Estimated by a model fitted to DFT

{"compound": "tetragonal CdSnAs2(110)/cubic CsAu(110) junction", "method": "ML-estimated r2SCAN+rVV10", "work of separation [J/m2]": 0.7}
{"compound": "cubic YPt3(100)/cubic GaAs(110) junction", "method": "ML-estimated r2SCAN+rVV10", "remark": "this method failed a lab check: work of separation", "work of separation [J/m2]": 3}